Estimates from a network trained on simulations for materials that may not exist (not calculations):

## Pnma PtSi(100) on P63/mmc V2AlC(0001)
ML-r²SCAN+rVV10 results
Φ(film) − Φ(substrate): 0.2 eV

## rhombohedral Cs4CeY3Se8 (R-3, no. 148)
ML-r²SCAN+rVV10 shifted to the HSE06 gap results
ideal PCE at 0.5 μm absorber thickness (direct transitions only): 1 %

## tetragonal RaSnGeO6 (P4mm, no. 99), evaluated at temperature T = 300 K
ML-r²SCAN results
median τ of heat-carrying phonons: 8 ps

## monoclinic Ni5Te2O12 (C2, no. 5)
ML-r²SCAN+U shifted to the HSE06 gap results
long-wavelength birefringence: 0.25

## triclinic K3Rb3Ni2F14 (P-1, no. 2)
ML-r²SCAN+U shifted to the HSE06 gap results
long-wavelength refractive index: 1.56

## monoclinic Pd3Al (C2/m, no. 12)
ML-r²SCAN results
negative of the ratio of the real to the imaginary part of the permittivity at 633 nm: 0.3

## Sc3Ag8In (P3m1)
ML-r²SCAN results
interband ε2 at 0.5 eV: 103

## tetragonal Zr2Ni2La (P4/mbm, no. 127)
ML-r²SCAN results
mean imaginary part of the interband dielectric function from 800 to 2500 nm: 48

## AlAs0.875Sb0.125/Al0.6875Ga0.3125As on In0.375Al0.625As(001)
ML-HSE06 + spin-orbit coupling results
estimated bandgap of the first layer: 1.6 eV

## Ca2MgBiSb (Cmc21)
ML-r²SCAN shifted to the HSE06 gap + spin-orbit coupling results
lowest photon energy with direct absorption coefficient α_dir ≥ 1 μm⁻¹: 1.2 eV

## Zr3Y2In3 (Pnma)
ML-r²SCAN results
Drude plasma energy (maximum over directions): 2.1 eV

## In0.4375Ga0.5625As0.3125P0.6875/In0.3125Al0.6875As0.5625Sb0.4375 heterostructure (substrate: InP(001))
ML-HSE06 + spin-orbit coupling results
estimated bandgap of the first layer: 1.1 eV